Machine-learning estimates, not calculations

diamond (C), complex formed by substitutional Bi and a Be interstitial defect by estimated HSE → pair binding energy for Bi_C^+ + Be_i^0 -> (Bi_C–Be_i)^+ (positive = bound) 0.99 eV
m-HfO2, complex formed by a Ca dopant on a Hf site and a Se dopant on an O site by ML-HSE → pair binding energy for Ca_Hf^0 + Se_O^4+ -> (Ca_Hf–Se_O)^4+ (positive = bound) 2.92 eV